A fitted model's guesses for possibly hypothetical materials

Calculations on the (112) surface of ZrMn3Nb6Zn11 (space group Pmmm) with ML-RPBE yield an adsorption energy of OH by RPBE of -1.43 eV. Calculations on triclinic Bi5TiSi5BO21 (space group No. 1) with ML-r2SCAN meta-GGA yield an estimated band gap of 3.55 eV. With ML-r2SCAN+rVV10, we obtain for the Ag(111)/1L WSe2 contact a unrelaxed work of separation of 0.64 J/m². Calculations on non-crystalline Bi0.77Al0.23O1.5 with ML-r2SCAN+rVV10 (remark: a learned potential made the glass) yield a Young's modulus of 50.5 GPa. Calculations on amorphous Si25Ge39P6Te30 with ML-r2SCAN+rVV10 (remark: a learned potential made the glass) yield a density of 4.67 g/cm³. With ML-HSE06 hybrid DFT, we obtain for monoclinic Y2Pd2Al3 (space group No. 12) an estimated band gap of 0.00 eV. With ML-r2SCANh, we obtain for SrCuAsO4 (space group P-1) a static permittivity of 7.8. Calculations on Ti5Ge3 on AlAs(110) with ML-r2SCAN meta-GGA yield an interface energy of 0.86 J/m².